In place of calculations or measurements, all entries below give a machine-learned model's estimate of what the named method would yield. Some random noise has been added.

The short answer is that the estimated HSE06 binding energy (cost of moving the two defects far apart, all species neutral) for the Ru interstitial and Mg on the B sublattice side by side in BAs (F-43m) is 2.79 eV.
For the first-neighbour pair formed by the N interstitial and H substituting for S in bulk 2H-WS2, estimated HSE06 gives the defect-pair binding energy (all species neutral, positive for attraction) as 3.7 eV.
If you need the impurity-modified work of separation for Cr(110) bonded to SiO2(101) (α-cristobalite structure) with 4.1 Si atoms per square nanometre in between (remark: not checked against measurements), estimated r2SCAN gives 0.01 J/m².
The complex binding energy (sum of the two neutral formation energies minus that of the neutral pair) that estimated HSE06 assigns to one Mo atom adsorbed on the sheet as a nearest neighbour of one Cu atom adsorbed on the sheet in monolayer MoTe2 is 2.3 eV.
The estimated r2SCAN data give the relaxed film-substrate work of separation for the Al(111)/N-ended Ti3AlN(001) (antiperovskite structure) junction incorporating an amount of O equivalent to 0.21 ML (remark: not checked against measurements) as 1.2 J/m².
Estimated relaxed work of separation (cost per unit area of detaching the film, with the impurity on the more favourable face) for Tl(0001) on MoB2(01-12) (rhombohedral MoB2 structure) with Cl at an areal density of 13.9 nm^-2 trapped beneath the film (remark: not checked against measurements) (estimated r2SCAN): 1.6 J/m2.
Within the estimated HSE06 approximation, the neutral binding energy (referenced to the two isolated neutral defects, positive if pairing is favoured) for SiGe with the Au_i defect sitting right next to one Se atom in place of a host Ge atom takes the value 1.6 eV.
The segregation energy for the NbAl3/Si(001) interface with a single Ta interstitial (remark: an idealized interface), according to estimated r2SCAN, is -2.6 eV.
Estimated HSE06 pair stabilization energy (energy saved by combining two neutral defects into a neutral complex) for the B_Ge substitutional defect and Fe on a host lattice site on neighbouring sites in germanium: 0.1 eV.
Applied to the nearest-neighbour pair of one Mo atom in an interstitial position and Cl on the C sublattice in 4H-SiC (remark: all defects neutral), estimated HSE06 gives the pairwise binding energy as 2.06 eV.
Checked the estimated r2SCAN best-site segregation energy (interface minus semiconductor interior) for one Cr atom in an interstitial position at the Ge(001) face beneath a layer of ErSi (remark: an idealized interface) and got -1.59 eV.
The work of separation obtained with estimated r2SCAN for In(101) on aluminium diboride-type MgB2(10-11) with 4.4e14 atoms/cm² of O between them (remark: not checked against measurements) is 0.6 J/m2.
Based on estimated HSE06, the neutral binding energy (referenced to the two isolated neutral defects, positive if pairing is favoured) for a single Ru atom replacing La immediately neighbouring an interstitial Nb atom in rhombohedral LaAlO3 is estimated at about 7.8 eV.
The pair binding energy obtained with estimated HSE06 for a defect pair in In0.5Ga0.5As, with In and Ga in alternate (001) planes (the real alloy is mostly random) with an interstitial Ta atom next to C substituting for As (remark: all defects neutral) is 1.7 eV.
With exchange and correlation described by estimated r2SCAN, the segregation energy (best interface site versus semiconductor bulk, negative values favour pile-up) for the Nb interstitial at the interface of amorphous HfO2 on Ge(001) (remark: an idealized interface; a learned potential made the glass) is about -3.3 eV.
With the estimated HSE06 functional, the binding energy of the added interstitial for S at an interstitial site trapped by the vacancy-dopant cluster Te3V in silicon (remark: all defects neutral) works out to 1.65 eV.
Checked the estimated HSE06 pairing energy (isolated neutral defects minus neutral pair, positive if bound) for a single Ni atom replacing Si and H at an interstitial site on neighbouring sites in SiGe and got 2.1 eV.
The interface segregation energy (referenced to the dopant inside the semiconductor, negative if the best interface site attracts it) obtained with estimated r2SCAN for O at an interstitial site at the buried interface of Hf3Ge2 (U3Si2 type)-covered Si(001) (remark: an idealized interface) is -1.67 eV.
